Machine-learning estimates, not calculations

estimated r²SCAN+rVV10 gives Pm-3m CoAl(110)/Fddd Sc2Te3(001) (remark: this method failed a lab check: work of separation) a work of interfacial separation of 1.71 J m⁻².
estimated r²SCAN+rVV10 gives P6/mmm HfB2(0001)/P42/mnm IrO2(100) a work of interfacial separation of 5.91 J m⁻².
estimated r²SCAN+rVV10 gives Cmcm Pd3S(001)/Pm-3n Nb3Pt(110) a work of interfacial separation of 4.33 J m⁻².
estimated r²SCAN+rVV10 gives P-62m Pd2Si(0001) on I4/m Nb21S8(100) a work of interfacial separation of 2.93 J m⁻².
estimated r²SCAN+rVV10 predicts that Pmmn Cu3Al(021)/P42/mnm MnO2(101) (remark: this method failed a lab check: work of separation) has a work of interfacial separation of 2.43 J m⁻².
estimated r²SCAN+rVV10 gives Fm-3m NiSi2(110)/P4/mcc NbTe4(110) a work of interfacial separation of 0.71 J m⁻².
estimated r²SCAN+rVV10 predicts that Fm-3m VN(100)/P63/mmc Sr(10-11) has a work of interfacial separation of 1.17 J m⁻².
estimated r²SCAN+rVV10 gives P6/mmm AlB2(10-11)/Fm-3m Na2Se(111) (remark: this method failed a lab check: work of separation) a work of interfacial separation of 0.71 J m⁻².
estimated r²SCAN+rVV10 predicts that P-6m2 MoC(10-10)/Cmcm CaPtO3(011) (remark: this method failed a lab check: work of separation) has a work of interfacial separation of 2.63 J m⁻².
estimated r²SCAN+rVV10 predicts that Fd-3m LiZn(111) on R-3m PtCoO2(0001) has a work of interfacial separation of 4.21 J m⁻².
estimated r²SCAN+rVV10 predicts that P42/n Zr3Si(100)/Pm-3m ZrRh3(100) has a work of interfacial separation of 4.94 J m⁻².
estimated r²SCAN+rVV10 gives P-3m1 La2O2Se(0001) on Pnma MoO3(100) a work of interfacial separation of 0.65 J m⁻².
estimated r²SCAN+rVV10 predicts that I41/amd Sn(100)/Cmcm BaPd(111) has a work of interfacial separation of 1.54 J m⁻².
estimated r²SCAN+rVV10 gives Cmcm YSi(010)/P4/mbm Mo3B2(201) a work of interfacial separation of 2.68 J m⁻².
estimated r²SCAN+rVV10 predicts that P-3m1 Ti2O(10-10)/I41/a ZrGeO4(001) (remark: this method failed a lab check: work of separation) has a work of interfacial separation of 3.21 J m⁻².
estimated r²SCAN+rVV10 predicts that Fm-3m InTe(111) on P63/mmc WB2(0001) has a work of interfacial separation of 2.42 J m⁻².